Q: What does ML-HSE06 give for fluorine on the polonium site (F_Po) in orthorhombic BaSr3Po2F4 (Pmm2) (remark: further charges may be stable)?
A: The (0/-1) acceptor level above the valence band is 2.32 eV.

Task: estimate the ML-HSE06 result for LaGaMoO6 (Pna21).
Answer: total (electronic + ionic) dielectric constant 29.2

Task: estimate the ML-r²SCAN+rVV10 result for monoclinic CsTlSn2Se3 (C2).
Answer: formation energy from the elements -0.67 eV per atom

Q: What does ML-r²SCAN+rVV10 give for CH5FO4AsTl (P212121) (remark: without LO-TO splitting)?
A: The maximum zone-center phonon frequency (no LO-TO splitting) is 3490 1/cm.

Q: What does ML-HSE06 give for monoclinic MgSc2O4 (P21)?
A: The total (electronic + ionic) dielectric constant is 16.5.

Task: estimate the ML-r²SCAN+rVV10 result for tetragonal LaCu2In2(001) (P4/nmm).
Answer: surface formation energy 1.39 J/m2

Q: What does ML-r2SCAN give for tetragonal NdB2C2 (P4/mbm)?
A: The bare plasma frequency ωpl is 5.17 eV.

Q: What does ML-r²SCAN+rVV10 give for a bilayer of TiTeSe (remark: this method failed a lab check)?
A: The interfacial work of separation is 0.331 J/m2.